Surrogate-model predictions

2H-MoS2 [P63/mmc], Ta on Mo's site next to Y on Mo's site
functional: ML-hybrid DFT (HSE06)
association energy (> 0 is attractive) for Ta_{Mo}⁻ + Y_{Mo}²⁻ -> (Ta_{Mo}-Y_{Mo})³⁻: -0.87 eV